ML estimates for real and hypothetical materials (not calculations).

[ML-r2SCAN+rVV10 and r2SCAN] VAg₃Se₃O (#160): highest polar longitudinal frequency = 721 cm-1